{"formula": "TeCo3", "sg": "P-4m2", "case": "(112) surface", "xc": "ML-r2SCAN", "surface energy σ [J m⁻²]": 0.52}